Machine-learning estimates for possibly hypothetical materials.

ML-r²SCAN+rVV10 predicts that NaPrTe2 (sodium praseodymium telluride) (space group R-3m, no. 166) has a B/G ratio of 1.62.
ML-r²SCAN+rVV10 gives In4Sb3P (space group Pmm2) a B/G ratio of 2.01.
ML-r2SCAN predicts that AlW2Co intermetallic (space group P4/mmm, no. 123) has a B/G ratio of 2.03.
ML-r2SCAN predicts that LaAl4Ga2Fe5Ir2 (space group P3m1) has a B/G ratio of 1.89.
ML-r²SCAN+rVV10 gives Cs4HgP2 (cesium mercury phosphide) (space group R-3m, no. 166) a B/G ratio of 2.51.
ML-r2SCAN gives Cu8O (copper oxide) (space group I4/mmm, no. 139) a B/G ratio of 3.34.
ML-r2SCAN gives C7H5Cl3O (space group C2, no. 5) a B/G ratio of 2.21.
ML-r2SCAN gives LaCu3B2 (lanthanum copper boride) (space group P6/mmm, no. 191) a B/G ratio of 2.37.
ML-r²SCAN+rVV10 predicts that Sr5Mg2V5Ge (strontium magnesium vanadium germanide) (space group Cmcm, no. 63) has a B/G ratio of 1.83.
ML-r2SCAN predicts that CrNi2Pt9 intermetallic (space group P4/mmm, no. 123) has a B/G ratio of 2.83.
ML-r2SCAN gives SrCuBi (space group Pnma) a B/G ratio of 1.54.
ML-r2SCAN gives Sr9Sn3P2 (strontium tin phosphide) (space group P-3m1, no. 164) a B/G ratio of 1.59.
ML-r2SCAN predicts that FeNb3Si12 (iron niobium silicide) (space group R-3, no. 148) has a B/G ratio of 1.38.
ML-r2SCAN predicts that Sc2Ru3Sn intermetallic (space group R-3m, no. 166) has a B/G ratio of 3.19.
ML-r2SCAN gives Na4ThW4O16 (space group I41/a) a B/G ratio of 2.48.
ML-r2SCAN gives AgCdSbS3 (space group P3) a B/G ratio of 2.57.
ML-r2SCAN gives Ga2Ti49O25 (gallium titanium oxide) (space group P3m1, no. 156) a B/G ratio of 1.73.
ML-r²SCAN+rVV10 gives Cs4Rb2Sn3As6S18 (space group P-3, no. 147) a B/G ratio of 1.72.
ML-r2SCAN gives Ir4Ga intermetallic (space group I4/mmm, no. 139) a B/G ratio of 2.11.
ML-r2SCAN predicts that Cs2LiAg3F12 (cesium lithium silver fluoride) (space group R-3, no. 148) has a B/G ratio of 2.11.
ML-r2SCAN predicts that Ba2MgAg intermetallic (space group Amm2, no. 38) has a B/G ratio of 2.57.
ML-r2SCAN predicts that CrPSe (space group P213, no. 198) has a B/G ratio of 1.38.
ML-r2SCAN predicts that Sc6CuNi3S9 (space group P-1) has a B/G ratio of 1.82.
ML-r2SCAN gives Cs2LiYF6 (cesium lithium yttrium fluoride) (space group Fm-3m, no. 225) a B/G ratio of 1.94.